Output of a DFT surrogate for known or invented materials (not simulated directly):

formula  symmetry  method  predicted electronic band gap [eV]
CsScSnTe3  P21/m  ML-r2SCAN+rVV10  0.90
Ca2La3Zn3  Immm  ML-DFT (r2SCAN)  0.00
YIr2Al10  Cmcm  ML-DFT (r2SCAN)  0.00
Sc3TiNi4Y4  P4/mnc  ML-DFT (r2SCAN)  0.00
Cu2MnZrS4  I-42m  ML-DFT (r2SCAN)  1.36
La3SbS3  I4132  ML-DFT (r2SCAN)  0.81
Ba8GaPt4Rh7  P-4m2  ML-DFT (r2SCAN)  0.00
SrAu2F8  P31m  ML-DFT (r2SCAN)  2.76
In2Co3CuAg4S10  R3m  ML-DFT (r2SCAN)  0.36
Ti4Cr5Mo15N24  P3m1  ML-DFT (r2SCAN)  0.00
Sr8Zr5W2O24  Cmmm  ML-DFT (r2SCAN)  2.86
Pd5AuMg6  Immm  ML-DFT (r2SCAN)  0.00